Formula & Symmetry & System & Functional & Remark & Result \\
\hline
film of Li (110) [Im-3m] on TiSi2 (001) [Fddd] & - & - & ML-r2SCAN+rVV10 & this method failed a lab check & work of separation 1.77 J/m² \\
HfNbS2 & P-6m2, hexagonal & - & ML-DFT-r2SCAN & - & shear modulus 99 GPa \\
a-Zn-Al-Ge-O (cation ratio Zn:Al:Ge = 53:31:16) & - & - & ML-r2SCAN+rVV10 & a learned potential made the glass & density 4.52 g/cm³ \\
SrMgAu2P2 & P-3m1, trigonal & (11-22) face & ML-r2SCAN+rVV10 & - & surface energy 0.81 J/m2 \\
monolayer WS2 on NbN(100) & - & - & ML-r2SCAN+rVV10 with HSE06 band edges & this method failed a lab check & electron barrier 0.24 eV \\
amorphous Ge58Sb3Se39 & - & - & ML-r2SCAN+rVV10 & a learned potential made the glass & formation energy -0.03 eV/atom \\
TmCu4GeP2 & P4/nmm, tetragonal & neutral thulium vacancy defect, μ_Tm at the Tm-rich limit & ML-DFT-r2SCAN & - & defect formation energy 3.55 eV \\
TlAsF6 & R-3m, rhombohedral & fluorine vacancy defect & ML-DFT-HSE06 & further charges may be stable & transition level above valence band (+1/0) 3.04 eV \\
a-Zr-Al-O (cation ratio Zr:Al = 72:28) & - & - & ML-r2SCAN+rVV10 & a learned potential made the glass & density 4.99 g/cm³ \\
Ba2PdMoO6 & P-1 & - & ML-r2SCAN+U & without LO-TO splitting & top optical phonon 798 cm-1 \\
GeSe2 & Fdd2, orthorhombic & substitutional chlorine impurity at the selenium site & ML-DD-RSH-CAM & further charges may be stable & transition level above valence band (+1/0) 1.82 eV \\
amorphous silver-antimony-tellurium-sulfur (6 at.% Ag, 7 at.% Sb, 79 at.% Te and 8 at.% S) & - & - & ML-r2SCAN+rVV10 & a learned potential made the glass & density 5.84 g/cm³ \\